Formula  Symmetry  System  Functional  Remark  Ionization energy [eV]
TlSc3Rb2Te9 (20-1) surface  C2/m  -  ML-r²SCAN  -  4.1
ErCsS2 (10-10) surface  P63/mmc  -  ML-r²SCAN  4f levels left out  4.3
NaAlSiTe4  I-4  (121) surface  ML-r2SCAN+rVV10  -  5.5
WHf3N6 (110) surface  Cmc21  -  ML-r²SCAN  -  5.6
Cr2MnSe4 (100) surface  Fd-3m  -  ML-r²SCAN  -  5.5
MgRaF4 (11-1) surface  P-1  -  ML-r²SCAN  -  7.8
MoSbS4 (11-1) surface  P21/c  -  ML-r2SCAN+rVV10  -  5.5
Pd3Rb2S4 (010) surface  Fmmm  -  ML-r²SCAN  -  4.0
MgCu3Ge2O8 (102) surface  P43212  -  ML-r2SCAN+U  -  6.1
Ga2BaTe4 (100) surface  I422  -  ML-r2SCAN+rVV10  -  5.6
K2PtO3  Cmc21  (100) surface  ML-r2SCAN+rVV10  -  2.6
Dy2Ge2S5 (210) surface  Pnma  -  ML-r2SCAN+rVV10  4f levels left out  5.1
elemental silicon (100) surface  Fd-3m  -  ML-r2SCAN+rVV10  -  5.1
Cs4Hf5O12  P-3  (0001) surface  ML-r2SCAN+rVV10  -  4.0
Sr3Mg5F16  C2/c  (711) surface  ML-r2SCAN+rVV10  -  8.4
InAuO3  R-3  (14-50) surface  ML-r²SCAN  -  6.4
InAsO4·H2O (012) surface  P-1  -  ML-r²SCAN  -  7.6
AuI  I41/amd  (001) surface  ML-r2SCAN+rVV10  -  5.4
Ba2BN2H (101) surface  Pnma  -  ML-r²SCAN  -  3.0
Be4IrEr (100) surface  F-43m  -  ML-r²SCAN  4f levels left out  3.7
CuZn2O2I (10-14) surface  R-3m  -  ML-r2SCAN+rVV10  -  5.1
TiAl4O8 (20-1) surface  C2/m  -  ML-r²SCAN  -  8.4
Pb3Sb2O8  R-3m  (10-11) surface  ML-r²SCAN  -  5.6
PMW (111) surface  Fm-3m  -  ML-r²SCAN  -  5.1
ordered ZnTe0.25Se0.75 (10-11) surface  P3m1  -  ML-r²SCAN  -  5.5
ScY3Se6 (01-12) surface  R-3  -  ML-r2SCAN+rVV10  -  5.7
TiScSbO6 (110) surface  P-421m  -  ML-r²SCAN  -  7.8
Al3RhO6  P-1  (112) surface  ML-r²SCAN  -  5.8
C20H22N8Pd (1-10) surface  P-1  -  ML-r2SCAN+rVV10  -  5.1
AcCeK2Se4 (201) surface  P2/m  -  ML-r²SCAN  -  3.3
ordered Ga0.875Al0.125As (110) surface  F-43m  -  ML-r²SCAN  -  5.2
B4AsP3  I-42m  (110) surface  ML-r²SCAN  -  5.6